According to ML-r²SCAN+U, Be2Co3Sb4P6Cl35 (space group P-1) has an effective mass of holes of 14.0 mₑ.

According to ML-RPBE, Co2GeSe2(0001) surface (space group P-3m1) has a ΔE_ads(HCOO) at the RPBE level of 0.55 eV.

At the ML-DFT-r2SCAN level, amorphous Al54Hf37La9 oxynitride with 30% N (remark: a learned potential made the glass) shows a static relative permittivity of 15.7.

At the ML-DFT-r2SCAN level, SiPdCuGa (space group F-43m) shows a modulus of rigidity (G) of 20.2 GPa.

At the ML-r²SCAN+D3 level, a-Te11Ge5S84 (remark: a learned potential made the glass) shows an estimated bandgap without tail states of 1.96 eV.

At the ML-DFT-r2SCAN level, amorphous O49La40Si11 oxide (remark: a learned potential made the glass) shows an energy of formation (E_form) of -3.25 eV atom⁻¹.

At the ML-r²SCAN, quasi-harmonic to first order level, La3YZnCoSi5 (space group I-4m2) shows a direction-averaged linear expansion coefficient αL(300 K) computed with the r2SCAN functional of 10.7 ppm/°C.

At the ML model of a dielectric-dependent hybrid with spin–orbit coupling level, the β-Ga2O3/β-Al1.5Ga0.5O3 interface, pseudomorphic on β-Al0.5In0.25Ga1.25O3(−201) (remark: this method failed a lab check) shows a CBM of β-Al1.5Ga0.5O3 relative to β-Ga2O3 of 1.18 eV.

At the ML-r²SCAN+U level, Ca4TiO5 (calcium titanium oxide) (space group R-3m) shows an average electron effective mass of 1.06 mₑ.

According to ML-r²SCAN+rVV10 with HSE06 band edges, Pb (001) on a CeO2 (111) substrate has an n-SBH of 0.85 eV.

According to an ML model of a dielectric-dependent hybrid with spin–orbit coupling, β-Al0.75In0.5Ga0.75O3/β-Al1.25Ga0.75O3 on β-Al0.5Ga1.5O3(010) (remark: this method failed a lab check) has a CBM of β-Al1.25Ga0.75O3 relative to β-Al0.75In0.5Ga0.75O3 of 1.45 eV.

According to ML-r²SCAN+rVV10, Mo(110) on CaCO3(10−14) (calcite structure) (remark: this method failed a lab check) has a W_sep of 0.86 J m-2.

At the ML-DFT-r2SCAN level, Sc3RhO (space group Cmcm) shows an estimated Eg of 0.00 eV.

At the ML-DFT-r2SCAN level, Ac3AsO2 (space group Immm) shows an electron-phonon resistivity at 300 K of 29.4 μΩ·cm.

According to ML-DFT-r2SCAN, La9Lu3AgBi3O24 (space group P-1) has an isotropic average of the lattice thermal conductivity tensor at 300 K without isotopic disorder (phonon Boltzmann equation, r2SCAN meta-GGA) of 2.25 W/mK.

According to ML-r²SCAN+rVV10, the (152) facet of Pd3PbC (palladium lead carbide) (space group Cmcm) has an electron work function of 4.46 eV.

At the ML-DFT-r2SCAN level, amorphous As95Sc5 oxynitride with 12% N (remark: a learned potential made the glass) shows an energy of formation (E_form) of -1.70 eV atom⁻¹.

At the ML-r²SCANh level, AgCaSCl (space group P4/mmm) shows a ΔHf of -1.65 eV atom⁻¹.

At the ML-DFT-HSE06 level, a Se-on-F substitution in Rb2KYbF6 (rubidium potassium ytterbium fluoride) (space group Pm) (remark: further charges may be stable) shows an E(1−/0) - E_VBM of 4.26 eV.

At the ML-r²SCAN+rVV10 level, Ba2MnPt3As4 (barium manganese platinum arsenide) (space group P-4m2) shows a ΔHf of -0.91 eV atom⁻¹.

At the ML-DFT-r2SCAN level, paired Ag-on-Tl and Tl-on-Ag antisites in AgTlO2 (silver thallium oxide) (space group R-3m) (charge: 0) shows a formation energy of a pair of neighbouring anti-site defects of 2.07 eV.

According to ML-r²SCAN+rVV10, Tl (0001) on a LiF (110) substrate (remark: this method failed a lab check) has a W_sep of 0.33 J m-2.

According to ML-r²SCAN with HSE06 band edges, the interface between NbIr3 and AlN (0001) (remark: this method failed a lab check) has an n-SBH of 3.37 eV.

According to ML-r²SCAN+rVV10, GaHF4 (space group P-1) (remark: without LO-TO splitting) has a highest-frequency Γ mode without LO–TO splitting of 2659 cm^-1.

At the ML-r²SCAN+rVV10 with HSE06 band edges level, Al (111) on a LaScO3 (100) substrate shows an n-SBH of 1.70 eV.

At the ML-r²SCAN+rVV10 level, a neutral Ge vacancy in Pb7GeTe8 (space group Fm-3m) (μ_Ge at the Ge-rich limit) shows an E_form of 0.38 eV.

At the ML-r²SCAN+rVV10 level, C6H14N8O2 (space group Cc) shows a modulus of rigidity (G) of 8.3 GPa.

According to ML-HSE06 with spin–orbit coupling, the Zn0.375Cd0.625Se/Hg0.25Cd0.5625Mg0.1875Se interface, pseudomorphic on Zn0.125Cd0.875Se(001) (remark: this method failed a lab check) has a VBM of Zn0.375Cd0.625Se relative to Hg0.25Cd0.5625Mg0.1875Se of 0.02 eV.

At the ML-r²SCAN+rVV10 level, Hg5TeS4 (space group P3m1) (remark: without LO-TO splitting) shows a highest-frequency Γ mode without LO–TO splitting of 277 cm^-1.

At the ML-DFT-r2SCAN level, intermetallic YNi6Au (space group P4/mmm) shows a modulus of rigidity (G) of 66 GPa.

According to ML-DFT-r2SCAN, intermetallic Zr2Ni3Al9 (space group C2/c) has an estimated Eg of 0.00 eV.

At the ML-DFT-r2SCAN level, Na2RaSiO4 (space group I-42m) shows an effective mass of holes of 3.5 mₑ.